# A fitted model's guesses for known or invented materials

Calculations on a two-layer CrCoTe2Se6 slab with ML-r²SCAN+rVV10 (remark: this method failed a lab check) yield a work of separation W_sep of 0.399 J m-2.
With ML-r²SCAN+rVV10, we obtain for bilayer Cu2P4Se3Cl2 (remark: this method failed a lab check) a work of separation W_sep of 0.286 J m-2.
Calculations on a two-layer CuC2S2O6F6 slab with ML-r²SCAN+rVV10 (remark: this method failed a lab check) yield a work of separation W_sep of 0.162 J m-2.
Calculations on a two-layer AlSiTe3 slab with ML-r²SCAN+rVV10 (remark: this method failed a lab check) yield a work of separation W_sep of 0.246 J m-2.
Calculations on a two-layer CrBrSe slab with ML-r²SCAN+rVV10 (remark: this method failed a lab check) yield a work of separation W_sep of 0.250 J m-2.
With ML-r²SCAN+rVV10, we obtain for bilayer GeTe (remark: this method failed a lab check) a work of separation W_sep of 0.343 J m-2.
Calculations on a two-layer VBr3 slab with ML-r²SCAN+rVV10 (remark: this method failed a lab check) yield a work of separation W_sep of 0.202 J m-2.
Calculations on bilayer MnTe2 with ML-r²SCAN+rVV10 (remark: this method failed a lab check) yield a work of separation W_sep of 0.384 J m-2.
Calculations on a two-layer HfCl3 slab with ML-r²SCAN+rVV10 (remark: this method failed a lab check) yield a work of separation W_sep of 0.199 J m-2.
With ML-r²SCAN+rVV10, we obtain for bilayer FeAsS3 (remark: this method failed a lab check) a work of separation W_sep of 0.290 J m-2.
With ML-r²SCAN+rVV10, we obtain for bilayer TaCl2 (remark: this method failed a lab check) a work of separation W_sep of 0.241 J m-2.
With ML-r²SCAN+rVV10, we obtain for bilayer ZrSeS (remark: this method failed a lab check) a work of separation W_sep of 0.278 J m-2.
With ML-r²SCAN+rVV10, we obtain for a two-layer Ca3Fe2O5Br2 slab (remark: this method failed a lab check) a work of separation W_sep of 0.300 J m-2.
With ML-r²SCAN+rVV10, we obtain for bilayer CaHF (remark: this method failed a lab check) a work of separation W_sep of 0.430 J m-2.
Calculations on a two-layer AuLiCl4 slab with ML-r²SCAN+rVV10 (remark: this method failed a lab check) yield a work of separation W_sep of 0.213 J m-2.
Calculations on a two-layer CrO2F2 slab with ML-r²SCAN+rVV10 (remark: this method failed a lab check) yield a work of separation W_sep of 0.248 J m-2.
Calculations on bilayer NbSeCl with ML-r²SCAN+rVV10 (remark: this method failed a lab check) yield a work of separation W_sep of 0.284 J m-2.
Calculations on a two-layer TaSe2 slab with ML-r²SCAN+rVV10 (remark: this method failed a lab check) yield a work of separation W_sep of 0.359 J m-2.
With ML-r²SCAN+rVV10, we obtain for a two-layer SrCl2O4 slab (remark: this method failed a lab check) a work of separation W_sep of 0.317 J m-2.
With ML-r²SCAN+rVV10, we obtain for bilayer FeC2As2S2 (remark: this method failed a lab check) a work of separation W_sep of 0.294 J m-2.
Calculations on a two-layer PbO(OH)2 slab with ML-r²SCAN+rVV10 (remark: this method failed a lab check) yield a work of separation W_sep of 0.640 J m-2.
Calculations on a two-layer MgCu3Cl2(OH)6 slab with ML-r²SCAN+rVV10 (remark: this method failed a lab check) yield a work of separation W_sep of 0.740 J m-2.
With ML-r²SCAN+rVV10, we obtain for bilayer ZrNbS4 (remark: this method failed a lab check) a work of separation W_sep of 0.328 J m-2.
With ML-r²SCAN+rVV10, we obtain for a two-layer Bi2O3 slab (remark: this method failed a lab check) a work of separation W_sep of 0.414 J m-2.